crystal  symmetry  case  functional  migration barrier [eV]
LaYPt  P4/nmm  Y migration by the interstitial mechanism, path: the easiest  ML-r2SCAN on a learned potential's paths  0.52